Machine-learning estimates, not calculations

α-Al2O3 (R-3c), Li on Al's site next to Mg on Al's site | surrogate HSE06 | binding energy of the complex for Li_Al′′ + Mg_Al′ ⇌ (Li_Al-Mg_Al)′′′ (energy cost of separating the pair): -0.99 eV
SiC (P63mc), migration of the Mg interstitial, 4H, q=+2 | ML-predicted r2SCAN | migration barrier: 2.46 eV